Machine-learning estimates, not calculations

We ran surrogate r2SCAN+rVV10 on P2/c InTaO4(010) on Pm-3m BaSnO3(110) and found that its W_sep is 1.3 J/m^2.
We ran surrogate r2SCAN+rVV10 on a MAX-phase V₂GaC (0001)/α-SnWO₄ (010) junction (remark: this method failed a lab check: work of separation) and found that its W_sep is 1.4 J/m^2.